Mg₇ScCuSn₃Ir (space group No. 87) | ML-r²SCAN | lowest plasmon: 13.3 eV